Task: estimate the ML-r2SCAN+U+rVV10 result for Na2Hg2NiI8 (P-1).
Answer: hole mass 1.79 m_e

Task: estimate the ML-r2SCAN+U result for RaMnCr2O8 (P-3m1).
Answer: hole mass 4.1 m_e

Q: What does ML-r²SCAN give for Ca2Nd3Mn3C2N10 (I4/m)?
A: The hole mass is 2.55 m_e.

Task: estimate the ML-r2SCAN+U result for NaV2O4 (C2/c).
Answer: hole mass 2.88 m_e

Task: estimate the ML-r2SCAN+U result for Mg3PaCu4S6O27 (P2).
Answer: hole mass 13.6 m_e

Task: estimate the ML-r2SCAN+rVV10 result for Rb2CaAu2Cl2 (I4/mmm).
Answer: hole mass 0.90 m_e

Q: What does ML-r²SCAN give for TlBiTi2O6 (R3m)?
A: The hole mass is 1.19 m_e.

Task: estimate the ML-r²SCAN result for Sc4Sn3O12 (P-1).
Answer: hole mass 6.5 m_e

Task: estimate the ML-r2SCAN+U result for Co6NiFeO8 (Pmmm).
Answer: hole mass 4.4 m_e

Task: estimate the ML-r²SCAN result for Si3H2I2O4 (R3m).
Answer: hole mass 2.36 m_e

Q: What does ML-r²SCAN give for LaZrTa3O11 (C2221)?
A: The hole mass is 2.83 m_e.

Q: What does ML-r2SCAN+U+rVV10 give for MnGa2Br2Cl6 (C2/m)?
A: The hole mass is 9.9 m_e.